Q: What does ML-r²SCAN+rVV10 give for bilayer YCBr (remark: this method failed a lab check)?
A: The work of separation is 0.226 J/m^2.

Task: estimate the ML-RPBE result for the Ga5ZnCu6 (001) surface (space group No. 123).
Answer: energy of hydrogen adsorption with the revised Perdew–Burke–Ernzerhof (RPBE) functional 0.22 eV

Task: estimate the ML-HSE06+SOC result for the Zn0.5625Cd0.4375Se/Zn0.1875Cd0.1875Mg0.625S0.3125Se0.6875 heterojunction, pseudomorphic on Zn0.625Cd0.375Se(001) (remark: this method failed a lab check).
Answer: conduction band step from Zn0.5625Cd0.4375Se to Zn0.1875Cd0.1875Mg0.625S0.3125Se0.6875 0.51 eV

Task: estimate the ML-r²SCAN result for the Ni2In–ZnTe(110) interface.
Answer: interface energy 0.49 J/m^2

Task: estimate the ML-r²SCAN result for a-Ge0.58As0.13Te0.29 (remark: a learned potential made the glass).
Answer: dielectric constant κ (static) 26.7

Task: estimate the ML model of the study of adsorption in HSE06 (starting from r²SCAN's structures) result for the Sn2Ir3Ti (11-20) surface (space group No. 164).
Answer: ΔE_S* (HSE06) -1.96 eV

Q: What does ML-r²SCAN+rVV10 give for a-K0.48Zr0.2La0.19Mg0.13O1.055 (remark: a learned potential made the glass)?
A: The formation energy per atom is -2.88 eV per atom.

Q: What does an ML model of a learned potential give for amorphous silicon oxynitride (N/(N+O) = 0.07)?
A: The mass density (ρ) is 2.28 g/cm³.

Q: What does ML-r²SCAN+rVV10 give for 2L-ThNCl (remark: this method failed a lab check)?
A: The work of separation is 0.422 J/m^2.

Q: What does ML-r²SCAN+rVV10 with HSE06 band edges give for the P4/nmm ZrSiS(001)/R-3m GaSiTe(0001) interface (remark: this method failed a lab check)?
A: The ΦBn is 1.03 eV.

Q: What does ML-r²SCAN give for the Al5Zn6Fe (010) surface (space group No. 65)?
A: The WF is 4.39 eV.

Q: What does ML-r²SCAN give for the (11-20) surface of Ti3NiRhIrGa3 (space group P-6)?
A: The E_surf is 2.08 J/m^2.